{"formula": "film of cubic BaF₂(110) on orthorhombic SrSi₆N₈(100)", "xc": "ML-r2SCAN+rVV10", "remark": "this method failed a lab check", "work of separation [J/m2]": 1.29}